ML-r²SCAN gives triclinic Mo2Sr5N7 (space group P-1, No. 2) a Poisson's coefficient ν of 0.294.
ML-r²SCAN gives tetragonal InZnNb2 (space group I4/mmm, No. 139) a Poisson's coefficient ν of 0.335.
ML-r²SCAN predicts that tetragonal Al2Y2Ge2C (space group I4/mmm, No. 139) has a Poisson's coefficient ν of 0.212.
ML-r²SCAN gives monoclinic RuPd2O4 (space group C2/m, No. 12) a Poisson's coefficient ν of 0.346.